Estimates from a network trained on simulations for known or invented materials (not first-principles results):

When Si0.3125Ge0.6875/Si0.875Ge0.125 on Si0.5Ge0.5(001) is calculated with ML-HSE06 + SOC, the predicted band gap of Si0.875Ge0.125 is 0.83 eV.
When the Al0.8125In0.1875N/Ga0.125Al0.875N heterojunction grown on GaN(0001) is calculated with ML-HSE06 + SOC, the predicted band gap of Al0.875Ga0.125N is 4.72 eV.
We ran ML-HSE06 + SOC on In0.875Ga0.125As/In0.875Ga0.125P on InP(110) and found that its predicted band gap of In0.875Ga0.125P is 1.32 eV.
When In0.1875Ga0.8125As/GaAs0.75P0.25 on InP(001) is calculated with ML-HSE06 + SOC, the predicted band gap of GaAs0.75P0.25 is 0.78 eV.
When the Ga0.8125Al0.1875N/In0.125Al0.375Ga0.5N heterojunction grown on Al0.0625Ga0.9375N(0001) is calculated with ML-HSE06 + SOC, the predicted band gap of In0.125Al0.375Ga0.5N is 3.38 eV.
When AlAs0.5625Sb0.4375/In0.5625Al0.4375P on InP(001) is calculated with ML-HSE06 + SOC, the predicted band gap of In0.5625Al0.4375P is 1.85 eV.
When the In0.125Al0.8125Ga0.0625N/Ga0.875Al0.125N heterojunction grown on GaN(10−10) is calculated with ML-HSE06 + SOC, the predicted band gap of Al0.125Ga0.875N is 3.44 eV.
We ran ML-HSE06 + SOC on the In0.5625Al0.4375As0.9375P0.0625/In0.5625Al0.0625Ga0.375As heterojunction grown on InAs(001) and found that its predicted band gap of In0.5625Al0.0625Ga0.375As is 0.371 eV.